Surrogate-model predictions for known or invented materials (not first-principles results):

[ML-r2SCAN+U+rVV10] BaNiO5Tm2(1 0 5) surface (space group Pnma), from the bulk band edges (remark: 4f levels left out): IP = 4.80 eV
[ML-HSE06] Mn4O15Si5(1 0 0) surface (space group P-1), from the bulk band edges: IP = 7.08 eV
[ML-r2SCAN+U] Bi2CrO6Pa(1 1 -1) surface (space group P1), from the bulk band edges: IP = 4.36 eV
[ML-r2SCAN+rVV10] Lu2Se2S (space group Immm), (101) surface, from the bulk band edges: IP = 5.61 eV
[ML-HSE06] La6O16Pt2Sr3(0 1 0) surface (space group P-1), from the bulk band edges: IP = 4.36 eV
[ML-r2SCAN+rVV10] AgInS2 (space group I-42d), (102) surface, from the bulk band edges: IP = 5.94 eV
[ML-r2SCAN] FeRh2S4 (space group Fd-3m), (210) surface, from the bulk band edges: IP = 5.54 eV
[ML-r2SCAN+U] La6O15Tl2Y2(1 1 0) surface (space group Cmc2_1), from the bulk band edges: IP = 5.21 eV
[ML-r2SCAN+U] Li2Ni3O8Te(1 0 0) surface (space group C2/m), from the bulk band edges: IP = 5.80 eV
[ML-r2SCAN+U] BaCa2O3(1 1 1) surface (space group C2/m), from the bulk band edges: IP = 3.62 eV
[ML-HSE06] AsNaO9W2(1 0 1) surface (space group P2_12_12_1), from the bulk band edges: IP = 8.86 eV
[ML-HSE06] EuN2O2Si2(1 0 -2) surface (space group P1), from the bulk band edges: IP = 4.07 eV
[ML-HSE06] C4MgOSi4(0001) surface (space group P-3m1), from the bulk band edges: IP = 3.78 eV
[ML-r2SCAN+U] Mg2NiO12Pt2V2(3 1 1) surface (space group Cmmm), from the bulk band edges: IP = 6.72 eV
[ML-r2SCAN+rVV10] potassium palladium(II) chloride(1 0 0) surface (space group P4/mmm), from the bulk band edges: IP = 4.86 eV
[ML-r2SCAN+U] Bi2MgO4(1 1 0) surface (space group Cmcm), from the bulk band edges: IP = 5.03 eV
[ML-r2SCAN+rVV10] tellurium(IV) oxide(0 1 0) surface (space group P2_12_12_1), from the bulk band edges: IP = 6.50 eV
[ML-HSE06] lithium iron dioxide(01-15) surface (space group R-3m), from the bulk band edges: IP = 6.15 eV
[ML-HSE06] Ba5CoO6(0 0 1) surface (space group C2/m), from the bulk band edges: IP = 3.34 eV
[ML-r2SCAN] magnesium imide(11-20) surface (space group P6/m), from the bulk band edges: IP = 4.89 eV
[ML-r2SCAN] calcium sulphite(0001) surface (space group P6_3), from the bulk band edges: IP = 5.96 eV
[ML-r2SCAN+U] BaSr2Mn2Si4N14 (space group C2), (100) surface, from the bulk band edges: IP = 3.89 eV
[ML-r2SCAN] Cu3NbO8Ta(0 0 1) surface (space group P1), from the bulk band edges: IP = 6.85 eV
[ML-HSE06] Mn2O6Te(0 1 0) surface (space group Pc), from the bulk band edges: IP = 7.67 eV